CuFe3Si (Fm-3m) was studied in ML-r²SCAN, where its ε2 at 1 eV excluding the intraband (Drude) term equals 26.2.
AuBrCl2Rb (I4/mmm) was studied in ML-r2SCAN+rVV10 shifted to the HSE06 gap, where its estimated E_onset − Eg equals 0.030 eV.